# Estimates from a network trained on simulations (not simulated directly)

Au1 Mg1 Pt1 Sn1 [P4mm, no. 99] by ML-r2SCAN → resistivity–mean free path product along the best axis 10.4 ×10⁻¹⁶ Ω m²
Cu2 Ge4 In9 La9 Mn3 [P4/n, no. 85] by ML-r2SCAN → resistivity–mean free path product along the best axis 35.2 ×10⁻¹⁶ Ω m²
La2Sn3Ge [Imm2] by ML-r2SCAN → resistivity–mean free path product along the best axis 17.3 ×10⁻¹⁶ Ω m²
K3 Pt1 Rh2 [P21/c, no. 14] by ML-r2SCAN → resistivity–mean free path product along the best axis 18.6 ×10⁻¹⁶ Ω m²
As3 Ba1 Cu2 Ta1 [P2221, no. 17] by ML-r2SCAN → resistivity–mean free path product along the best axis 73 ×10⁻¹⁶ Ω m²
Mg1 Pd1 Zn3 [Cmcm, no. 63] by ML-r2SCAN → resistivity–mean free path product along the best axis 10.8 ×10⁻¹⁶ Ω m²
Ga2 Ni3 Y1 [P6/mmm, no. 191] by ML-r2SCAN → resistivity–mean free path product along the best axis 5.95 ×10⁻¹⁶ Ω m²
Ni4 Y5 Zn1 [P4/mmm, no. 123] by ML-r2SCAN → resistivity–mean free path product along the best axis 10.0 ×10⁻¹⁶ Ω m²
Ca1 La2 Te3 [Immm, no. 71] by ML-r²SCAN+rVV10 → resistivity–mean free path product along the best axis 18.9 ×10⁻¹⁶ Ω m²
Ge3 K1 Mn5 [Pmmn, no. 59] by ML-r2SCAN → resistivity–mean free path product along the best axis 23.1 ×10⁻¹⁶ Ω m²
Cu3 Pt12 Ta1 [P4/mmm, no. 123] by ML-r2SCAN → resistivity–mean free path product along the best axis 8.9 ×10⁻¹⁶ Ω m²
Ge15 La1 Mg4 [P4/mmm, no. 123] by ML-r2SCAN → resistivity–mean free path product along the best axis 12.6 ×10⁻¹⁶ Ω m²
Hf1 Sc3 Zn2 [P4/mmm, no. 123] by ML-r2SCAN → resistivity–mean free path product along the best axis 11.5 ×10⁻¹⁶ Ω m²
P1 Sn3 Te2 [I4/mmm, no. 139] by ML-r²SCAN+rVV10 → resistivity–mean free path product along the best axis 17.0 ×10⁻¹⁶ Ω m²
Al1 Ga1 Y1 [C2/m, no. 12] by ML-r2SCAN → resistivity–mean free path product along the best axis 15.1 ×10⁻¹⁶ Ω m²
Au3 Ce1 Pt2 [Imm2, no. 44] by ML-r2SCAN → resistivity–mean free path product along the best axis 32.9 ×10⁻¹⁶ Ω m²
PdCu5Au6 [Immm] by ML-r2SCAN → resistivity–mean free path product along the best axis 9.3 ×10⁻¹⁶ Ω m²
Cu1 Pt5 [P4/mmm, no. 123] by ML-r2SCAN → resistivity–mean free path product along the best axis 5.00 ×10⁻¹⁶ Ω m²
Li1 Zn4 [I4/m, no. 87] by ML-r2SCAN → resistivity–mean free path product along the best axis 8.7 ×10⁻¹⁶ Ω m²
La1 Ru2 Zn5 [Immm, no. 71] by ML-r2SCAN → resistivity–mean free path product along the best axis 12.3 ×10⁻¹⁶ Ω m²
Ba2 Ga10 Zn1 [I4/mmm, no. 139] by ML-r2SCAN → resistivity–mean free path product along the best axis 15.7 ×10⁻¹⁶ Ω m²
Au3 Ga6 Ru1 Sc5 Y2 [Pmm2, no. 25] by ML-r2SCAN → resistivity–mean free path product along the best axis 14.9 ×10⁻¹⁶ Ω m²
Bi3 Fe2 [R-3c, no. 167] by ML-r2SCAN → resistivity–mean free path product along the best axis 22.3 ×10⁻¹⁶ Ω m²
Al2 Ga2 Pt1 [I4/mmm, no. 139] by ML-r2SCAN → resistivity–mean free path product along the best axis 9.4 ×10⁻¹⁶ Ω m²
Ba1 Bi1 O6 Sr2 [C2/m, no. 12] by ML-r2SCAN → resistivity–mean free path product along the best axis 60.2 ×10⁻¹⁶ Ω m²
Rh5RuZn6 [Cmmm] by ML-r2SCAN → resistivity–mean free path product along the best axis 7.6 ×10⁻¹⁶ Ω m²
FeRh4Si2 [R-3m] by ML-r2SCAN → resistivity–mean free path product along the best axis 16.7 ×10⁻¹⁶ Ω m²
As1 Co2 La1 Sb1 [P4/nmm, no. 129] by ML-r2SCAN → resistivity–mean free path product along the best axis 14.8 ×10⁻¹⁶ Ω m²
Hf2 Pd4 Si4 Zr1 [Immm, no. 71] by ML-r2SCAN → resistivity–mean free path product along the best axis 49.7 ×10⁻¹⁶ Ω m²
Ga1 La1 Pd2 Sb1 [P4/nmm, no. 129] by ML-r2SCAN → resistivity–mean free path product along the best axis 12.7 ×10⁻¹⁶ Ω m²
Pt4 Si4 Sr1 Y1 [R32, no. 155] by ML-r2SCAN → resistivity–mean free path product along the best axis 17.1 ×10⁻¹⁶ Ω m²
Au4 In2 Ni1 Sc1 [R-3m, no. 166] by ML-r2SCAN → resistivity–mean free path product along the best axis 11.3 ×10⁻¹⁶ Ω m²